| formula | space group | method | remark | result |
|---|---|---|---|---|
| Cd₃Pb/a-ZrO₂ interface | - | ML-r2SCAN | a learned potential made the glass; this method failed a lab check | effective gate work function φ_m,eff 3.98 eV |
| amorphous Sr0.8Zr0.2O1.2 on 4H-SiC | - | ML-r²SCAN with hybrid band edges | a learned potential made the glass; this method failed a lab check | conduction-edge offset (Sr₀.₈Zr₀.₂O₁.₂ relative to 4H-SiC) -0.40 eV |
| BaCl₂(100)/KNbO₃(010) stack | - | ML-r²SCAN+rVV10 | this method failed a lab check | interface separation energy 1.09 J/m^2 |
| FeNi(100) contact on Ca₄Sb₂O(001) | - | ML-r²SCAN+rVV10 with HSE06 band edges | this method failed a lab check | n-type Schottky barrier 0.26 eV |
| amorphous As30Si9Sb15Te46 | - | an ML model of a learned potential | - | mass density (ρ) 5.25 g cm⁻³ |
| AlPd/a-Al₂O₃ interface | - | ML-r2SCAN | a learned potential made the glass; this method failed a lab check | effective gate work function φ_m,eff 4.18 eV |
| ZrRh3 on c-BN(001) | - | ML-r2SCAN | - | interfacial energy σ 3.67 J/m^2 |
| rhombohedral KRb(GaH₄)₂ | R3̄m | ML-r2SCAN | - | electron effective mass m* 0.60 m₀ |
| rhombohedral Sn₈Te₇Se | R3m | ML-r²SCAN+rVV10 | - | G 23.5 GPa |
| tetragonal Mg-In-Ga compound Mg₄In₅Ga | P4/mmm | ML-r2SCAN | - | bulk modulus B 46.9 GPa |
| monolayer PtTe2 on Sc(0001) | - | ML-r²SCAN+rVV10 with HSE06 band edges | this method failed a lab check | n-type Schottky barrier 1.00 eV |
| CdSSe (Se fraction 0.625)/CdSeTe (Te fraction 0.3125), coherently strained to (001)-oriented CdSe | - | ML-HSE06 + spin-orbit coupling | this method failed a lab check | ΔE_c (CdSe₀.₆₈₇₅Te₀.₃₁₂₅ relative to CdS₀.₃₇₅Se₀.₆₂₅) 0.09 eV |